Estimates, from a fitted model

Table. ML-estimated shear modulus G [GPa].
SrTbB5O10 = 57
Sr9ErAl3Sb9P = 23.4
intermetallic VTiMo = 56
rubidium strontium fluoride RbSrF3 = 21.8
intermetallic Ti0.7Ga0.3 = 61
intermetallic EuZn3 = 29.9
KHoO2 (R-3m) = 56
Mg2Si0.44Sn0.55Bi0.005Sb0.005 = 38.9
copper silicide Cu3Si (Pmmn, No. 59) = 61
Mg0.25Zn0.75 = 33.1
intermetallic Ba0.8Pr0.2 = 6.6
CaSc6Al3Si9 = 67
Ce5SiP2 = 31.7
Rb2Fe2H8C4Cl2O13 = 14.4
Sr0.75Ba0.25BiO5N (Cm) = 18.8
CaCo1.19Rh0.1Ge0.58As2 = 39.2
calcium europium cobalt phosphide Ca0.9Eu0.1Co2P2 (I4/mmm, No. 139) = 68
europium zirconium lead oxide Eu2Zr2Pb3O13 = 59
Hf4InN3 = 109
gold carbide Au4C = 28.1
intermetallic Ni6Co6V = 85
sodium thallium chloride Na3TlCl6 = 7.7
Ti3GaC2 = 127
lithium praseodymium beryllium phosphide LiPr3BeP4 = 47.0